monoclinic TiVCs4O6 (space group C2/m) by ML-r²SCAN+U -> bulk modulus B 32.6 GPa
YxBi1−xScO3 (x = 0.5)/Sr0.5Pb0.5Zr0.25Hf0.75O3 heterojunction, pseudomorphic on Sr0.5Pb0.5Zr0.25Hf0.75O3(001) by an ML model of a dielectric-dependent hybrid with spin–orbit coupling (remark: this method failed a lab check) -> conduction band offset ΔEc (positive if lower in Y0.5Bi0.5ScO3) 0.20 eV
GaSc3N2 (space group P63/mmc), neutral Ga vacancy, Ga-rich by ML-DFT (r2SCAN) -> defect formation enthalpy ΔHf 2.40 eV
orthorhombic W6Pt15Mo7Ni15Tc (space group F222) by ML-DFT (r2SCAN) -> bulk modulus B 278 GPa
orthorhombic TeS8Cl2 (space group Pbca) by ML-hybrid DFT (HSE06) -> estimated band gap 2.87 eV
amorphous SiTiSrOx (Si:Ti:Sr = 64:26:10) by ML-DFT (r2SCAN) (remark: a learned potential made the glass) -> low-frequency dielectric constant 7.43
tetragonal Rh2Li5SrF13 (space group I-42m) by ML-hybrid DFT (HSE06) -> ε∞ 2.28
tetragonal MgCaS2 (space group I4_1/amd) by ML-DFT (r2SCAN) -> effective mass of holes 1.03 m₀
monoclinic SnSrSe2 (space group P2_1/c), (010) slab by ML-DFT (r2SCAN) -> IP 4.26 eV
amorphous Si-Y-O-N (cation ratio Si:Y = 73:27, N/(N+O) = 0.43) by ML-r²SCAN+rVV10 (remark: a learned potential made the glass) -> mass density 3.51 g/cm3
orthorhombic ScCuSrSe2S (space group Cmcm), N dopant on a S site, at the allowed chemical potentials that minimize its formation energy by ML-r²SCAN with HSE06 band edges (remark: further charges may be stable) -> formation energy with the Fermi level at midgap 2.23 eV
amorphous Ge–Sb–Te (46 at.% Ge, 9 at.% Sb and 45 at.% Te) by ML-r²SCAN+D3 (remark: a learned potential made the glass) -> formation energy 0.05 eV atom⁻¹
CaSnO3 (space group Pnma), Li on Ca's site by ML-r²SCAN with HSE06 band edges (remark: further charges may be stable) -> E(0/-1) - E_VBM 1.13 eV
rhombohedral RhCsTe2 (space group R-3m) by ML-HSE06 with spin-orbit coupling -> estimated band gap 1.00 eV
SrLaAgSe2S (space group Cmcm), P on S's site, in the growth that favours it most by ML-r²SCAN+rVV10 with HSE06 band edges (remark: further charges may be stable) -> formation energy with the Fermi level at midgap 1.69 eV
tetragonal Au4ScSb2 (space group P4_2/mnm), (211) slab by ML-DFT (r2SCAN) -> electron work function 4.64 eV